Crystal	Method	Remark	Result
Fm-3m Ag(100) on R-3m YOF(0001)	ML-r²SCAN+rVV10 with HSE06 band edges	this method failed a lab check	electron barrier 2.86 eV
non-crystalline Ta28Ti10Si62 (at.%, density 2.886 g/cm³)	ML-r²SCAN+rVV10	a learned potential made the glass	formation energy 0.07 eV/atom